Estimates, from a fitted model

For each compound: ML-estimated band gap [electronvolts]; ML-estimated enthalpy of formation ΔH_f [eV/atom]; ML-estimated bulk modulus [GPa]
Gd₂Se₀.₃S₀.₇O₂ = 3.94, -3.5, 114
Gd₀.₈Sc₁.₂Se₃ = 1.19, -2.0, 68
Ge₀.₅₂Sn₀.₄₈O₂ = 3.99, -2.0, 223
EuSm₂Te₄ = 1.02, -1.7, 42.9
CsHf₀.₃W₁.₇O₆ = 3.45, -2.4, 71
ordered InTe₀.₅S₀.₅ = 0.92, -0.50, 38.6
ZrNbN3 = 1.55, -1.4, 234
Mg₀.₈Cd₀.₂P = 1.42, -0.57, 61